Estimated by a model fitted to DFT

Mo-terminated Mo₃Si(110) with a Ni(001) overlayer
functional: surrogate r2SCAN+rVV10
remark: this method has passed no lab check, and failed one on pairs that react
work of interfacial separation per unit area: 4.8 J/m^2

δ-NbN(100) with a Ti₂N(110) overlayer
functional: surrogate r2SCAN+rVV10
interface separation energy: 3.9 J/m^2